# Estimates from a network trained on simulations for known or invented materials

[ML-r²SCAN+rVV10] Al2Sr3Ba6S12 [Pnma] (remark: without LO-TO splitting): maximum zone-center phonon frequency (no LO-TO splitting) = 474 1/cm